Estimated by a model fitted to DFT

{"compound": "CoSi(100)/WP₂(010) interface", "method": "estimated r2SCAN+rVV10", "work of separation [J/m²]": 2.01}
{"compound": "Ru(101̄0)/Pt₂Si₃(101̄0) interface", "method": "estimated r2SCAN+rVV10", "work of separation [J/m²]": 3.87}
{"compound": "SrTl(111)/NiPS₃(001) interface", "method": "estimated r2SCAN+rVV10", "remark": "this method failed a lab check: work of separation", "work of separation [J/m²]": 1}
{"compound": "perovskite CaSnO₃(010)/CdF₂(110) interface", "method": "estimated r2SCAN+rVV10", "work of separation [J/m²]": 1.56}
{"compound": "Ru(0001)/cubic ZrO₂(111) interface", "method": "estimated r2SCAN+rVV10", "remark": "this method failed a lab check: work of separation", "work of separation [J/m²]": 1.53}
{"compound": "Yb(100)/WSi₂(110) interface", "method": "estimated r2SCAN+rVV10", "work of separation [J/m²]": 2.62}
{"compound": "hexagonal La(0001)/ScNi₂(111) interface", "method": "estimated r2SCAN+rVV10", "work of separation [J/m²]": 3.19}
{"compound": "I41md NbAs(101) on Pm-3m LaPb3(111)", "method": "estimated r2SCAN+rVV10", "work of separation [J/m²]": 1.83}
{"compound": "SrAg₅(0001)/DyH₂(111) interface", "method": "estimated r2SCAN+rVV10", "work of separation [J/m²]": 1.55}
{"compound": "LaCuOSe(100)/ZnSnF₆(011̄2) interface", "method": "estimated r2SCAN+rVV10", "work of separation [J/m²]": 0.63}
{"compound": "R-3m CuRhO2(01-12) on R-3c InF3(10-14)", "method": "estimated r2SCAN+rVV10", "work of separation [J/m²]": 1.3}
{"compound": "I-4 Ni3P(100) on Im-3m V(110)", "method": "estimated r2SCAN+rVV10", "work of separation [J/m²]": 5.09}
{"compound": "Fm-3m ZrO2(111) on R3m InSe(0001)", "method": "estimated r2SCAN+rVV10", "work of separation [J/m²]": 0.26}
{"compound": "cubic PbTiO₃(110)/Sr₂NBr(101̄4) interface", "method": "estimated r2SCAN+rVV10", "work of separation [J/m²]": 1.14}
{"compound": "Pnma TiB(101) on R-3m KYS2(10-14)", "method": "estimated r2SCAN+rVV10", "remark": "this method failed a lab check: work of separation", "work of separation [J/m²]": 1.38}
{"compound": "CuAlTe₂(110)/AlF₃(101̄4) interface", "method": "estimated r2SCAN+rVV10", "work of separation [J/m²]": 0.66}